# A fitted model's guesses

Y3InSr3 in Imm2, no. 44 was studied in ML-r²SCAN, where its plasma frequency equals 1.59 eV. Within ML-r²SCAN+rVV10, MnMgNi3B in P6/mmm is found to have a bulk modulus of 152 GPa.